{"compound": "Rb₃GaP₂", "space_group": "Ibam", "method": "ML-r²SCAN", "electronic permittivity by r2SCAN": 5.69}
{"compound": "a-C₆₁Si₃₂O₇ (2.133 g/cc)", "method": "ML-r2SCAN+rVV10", "remark": "a learned potential made the glass", "formation energy [eV/atom]": 0.23}
{"compound": "Hf(SeO₃)₂", "space_group": "P2₁/c", "method": "ML-r²SCAN", "remark": "without LO-TO splitting", "highest zone-center phonon frequency [cm-1]": 934}
{"compound": "Sc4As2O", "space_group": "I4/mmm", "method": "ML-r2SCAN+rVV10", "shear modulus [GPa]": 61}
{"compound": "1T-TaS₂/1L phosphorene contact", "method": "ML-r2SCAN+rVV10", "unrelaxed work of separation [J/m²]": 0.31}
{"compound": "YCuSe₂", "space_group": "C2/m", "system": "Cr substituting for Cu", "method": "ML-HSE", "remark": "further charges may be stable", "transition level above valence band (+1/0) [eV]": 0.61}
{"compound": "Si₂(CN₂)N₂", "space_group": "Aea2", "system": "O substituting for N", "method": "ML-r2SCAN with HSE06 band edges", "remark": "further charges may be stable", "transition level above valence band (+1/0) [eV]": 2.74}
{"compound": "Pt₁₆As₃", "space_group": "C2/c", "system": "(100) face", "method": "ML-r²SCAN", "work function [eV]": 5.28}
{"compound": "Pm-3m TmIn3(110) on I4/mmm XeF2(101), fit 3", "method": "ML-r2SCAN+rVV10", "remark": "this method failed a lab check", "work of separation [J/m²]": 3.95}
{"compound": "Au₃In", "space_group": "P6₃/mmc", "system": "(101̄1) face", "method": "ML-r2SCAN+rVV10", "work function [eV]": 4.78}
{"compound": "Fe₃AlC", "space_group": "Pm3̄m", "system": "(221) face", "method": "ML-r²SCAN", "surface energy [J/m2]": 2.18}
{"compound": "Hf₂C", "space_group": "Cmcm", "system": "(021) face", "method": "ML-GGA-PBEsol", "work function [eV]": 3.80}
{"compound": "a-TiO₂–TeO₂–La₂O₃ (64.4 mol% TiO₂, 24.4 mol% TeO₂, 11.1 mol% La₂O₃)", "method": "ML-r2SCAN with HSE06's shift", "remark": "a learned potential made the glass; this method failed a lab check", "predicted Tauc gap [eV]": 3.86}
{"compound": "Ba₃MgSb₂O₉", "space_group": "P6₃/mmc", "method": "ML-HSE", "predicted band gap [eV]": 4.84}
{"compound": "Nb₃PdGe₃", "space_group": "C2/m", "system": "(001) face", "method": "ML-r²SCAN", "adsorption energy of H by r2SCAN [eV]": -0.42}
{"compound": "a-Te₄₄Se₃₆Sb₂₀", "method": "ML-r2SCAN+D3", "remark": "a learned potential made the glass", "formation energy [eV/atom]": -0.01}